| Compound | Symmetry | System | Theory | Remark | Result |
|---|---|---|---|---|---|
| Y2Er4Te15O39 | I4/mcm | - | ML-r2SCAN+rVV10 | - | electron effective mass m* 1.97 m_e |
| Ba3Na6Gd6Ni2O25 | P-1, No. 2 | - | ML-r2SCAN+U | - | electron effective mass m* 5.5 m_e |
| MgHfO3 (magnesium hafnate) | R-3, No. 148 | (0001) facet | ML-r2SCAN+rVV10 | - | VBM depth below vacuum 6.05 eV |
| Cu2Au6Si | Amm2, No. 38 | - | ML-r2SCAN | - | plasma frequency 5.91 eV |
| La2Ni2Al | C2/c | - | ML-r2SCAN | - | predicted Eg 0.00 eV |
| Sr0.5Ca0.5Zr0.75Hf0.25O3/La0.5Bi0.5Al0.25Sc0.75O3 on SrTiO3(001) | - | - | an ML model of a dielectric-dependent hybrid + spin-orbit coupling | this method failed a lab check | CBO (La0.5Bi0.5Al0.25Sc0.75O3 relative to Sr0.5Ca0.5Zr0.75Hf0.25O3) -1.06 eV |
| MoV gate electrode on a-HfO2 | - | - | ML-r2SCAN | a learned potential made the glass; this method failed a lab check | WF_eff 3.81 eV |
| InAsO4 | Cmcm | - | ML-r2SCAN | without LO-TO splitting | maximum zone-center phonon frequency (no LO-TO splitting) 932 cm⁻¹ |
| Cs2Ni(CN)4 | C2/m, No. 12 | - | ML-r2SCANh | - | optical permittivity ε_opt 2.37 |
| β-Al1.25In0.25Ga0.5O3–β-In0.5Al1.5O3 heterointerface grown on β-Al0.75In0.25GaO3(010) | - | - | an ML model of a dielectric-dependent hybrid + spin-orbit coupling | this method failed a lab check | VBO (β-Al1.25In0.25Ga0.5O3 relative to β-Al1.5In0.5O3) 0.10 eV |
| NaCl-type thorium monophosphide | - | - | ML-PBEsol | - | electron-phonon resistivity at 300 K 11.7 uOhm cm |
| La2Pd3AuAl4 | P1, No. 1 | - | ML-r2SCAN | - | shear modulus 22.5 GPa |